Estimates, from a fitted model

# ML-estimated lattice constant a [Å]; ML-estimated elastic modulus E [GPa]
tetragonal HoMn2Ru10 [I4/mmm, #139]: 6.91, 280
cubic S2GaAu [F-43m, #216]: 5.734, 59
rhombohedral CaHf2N2O2 [R3c, #161]: 6.47, 250
rhombohedral LiErS2 [R-3m, #166]: 3.956, 80
rhombohedral ErTa6S8 [R-3, #148]: 8.06, 150
tetragonal Ir0.92Sn0.08O2 [P4_2/mnm, #136]: 4.880, 250
HoSi2N2 [I4/mmm]: 4.194, 240
tetragonal Nb3B2Ir5 [P4/mbm, #127]: 8.02, 340
cubic HoCo4As12 [Im-3, #204]: 8.13, 190
Ba3PrB3O9 [P63cm]: 9.53, 90
hexagonal HoAlSi [P6/mmm, #191]: 4.344, 150
hexagonal Er10AuCd3 [P6_3/mmc, #194]: 8.60, 80
cubic TiCoAs [F-43m, #216]: 5.591, 240
cubic InMn0.89Ni2.11 [Fm-3m, #225]: 6.38, 100
tetragonal Ag2MnSiS4 [I-42m, #121]: 5.751, 48
cubic Zn4CdGaInTe8 [F-43m, #216]: 7.44, 49